Surrogate-model predictions for real and hypothetical materials (not simulated directly).

Y2B3C3 (P6_3/mcm, No. 193) by ML-r²SCAN -> electronic density of states at the Fermi level N(E_F) 0.185 per eV per atom
MoNi2 (Immm, No. 71) by ML-r²SCAN -> minimum plasma energy ħω_p 4.09 eV
La5In4Y (P4/mmm) by ML-r²SCAN -> ε_2^inter(1.25 eV) 39.7
C2H8AgPF6Sr2 (Pnma, No. 62) by ML-r²SCAN+rVV10 -> electron effective mass along [001] 0.92 mₑ
La2GaSn5 (Cmmm) by ML-r²SCAN+rVV10 -> R at λ = 550 nm 67.7 %
BaPd6Sn4 (P-6m2) by ML-r²SCAN -> R at λ = 633 nm 53.9 %
CaZn(SeO4)2 (I-4m2), at 300 K by ML-r²SCAN+U -> constant-volume volumetric heat capacity ρc_v 2.38 MJ/(m³ K)
Sc4Ru2PdZn (R-3m) by ML-r²SCAN -> unscreened Drude plasma energy 4.35 eV
MnTiO4 (Cm, No. 8) by ML-r²SCAN+U -> volume dependence of the magnetic moment, ∂ln m/∂ln V 0.47
TlCoF5 (C2/c, No. 15), (100) surface plane, from the bulk band edges by ML-HSE06 -> electron affinity (EA) 6.43 eV
K2MgGe (Cmcm, No. 63) by ML-r²SCAN + spin-orbit coupling -> spin splitting ΔE_VB 0.00 meV
K4Mn2Zn6FeCo3 (I-4m2, No. 119) by ML-r²SCANh -> energetic preference for ferromagnetism over the lowest-lying alternative ordering -27 meV per magnetic atom
Ag13As2 (P-1, No. 2) by ML-r²SCAN -> resistivity × MFP, worst axis 24.7 ×10⁻¹⁶ Ω m²
Sr4Ce2In11 (I4/mmm) by ML-r²SCAN -> ε_2^inter(1.5 eV) 29.8
MgZnTe2 (Pmc2_1, No. 26) by ML-r²SCAN shifted to the HSE06 gap -> real refractive index (589 nm) 2.67
CuIn2Pd2 (I4/mmm, No. 139) by ML-r²SCAN -> smallest principal value of unscreened ħω_p 6.60 eV
Ag2Zn(NO3)4 (P-1, No. 2), neutral V_O, O-rich conditions by ML-r²SCAN -> ΔE_f without atomic relaxation 1.60 eV
LiCu2Zn3 (P4332) by ML-r²SCAN -> absolute DOS spin polarization at E_F 5.6 %
Cu2CdGeS4 (I-4) by ML-r²SCAN -> shear-wave speed c_s 2.54 km s⁻¹
Sr3Al2B4O11F2 (P2_1, No. 4) by ML-r²SCAN -> electron polaron effective mass 1.05 mₑ
Sc6AuAs2 (P-62m) by ML-r²SCAN -> Im(ε) at 633 nm 14.4
Th6Hg2O (P4/mnc, No. 128) by ML-r²SCAN -> density of states at the Fermi level with spin-orbit coupling 0.89 per eV per atom
Y3Al4Zn2 (C2/m, No. 12) by ML-r²SCAN -> ρ × λ (best axis) 14.4 ×10⁻¹⁶ Ω m²
La5Sn3N (C2/m) by ML-r²SCAN+rVV10 -> mass density 6.37 g/cm3